Estimates, from a fitted model

# ML-estimated phonon thermal conductivity [W/(m K)]
Rb₃LaAs₂ is 0.77
SiSbSe₃ is 1.36
Ge2Cr1.2Sb0.8Te5 is 0.87
TbTlPt is 2.50
EuRbSb is 0.82
EuHg₂As₂ is 1.18
YbLiAs₂ is 2.55
Li3S5Sn2 is 2.95